Predictions of a model fitted to DFT for real and hypothetical materials:

With ML-HSE06, we obtain for triclinic Cu$_3$K$_5$O$_4$ (P-1, #2) a R (below E$_g$) of 0.072.

With ML-HSE06, we obtain for orthorhombic V$_4$ZnNiO$_{12}$ (P2$_1$2$_1$2$_1$, #19) a R (below E$_g$) of 0.119.

With ML-HSE06, we obtain for monoclinic MnCu$_2$SiTe$_3$S (Cm, #8) a R (below E$_g$) of 0.230.

With ML-HSE06, we obtain for orthorhombic TiZr$_3$Ba$_4$O$_{12}$ (Pmma, #51) a R (below E$_g$) of 0.127.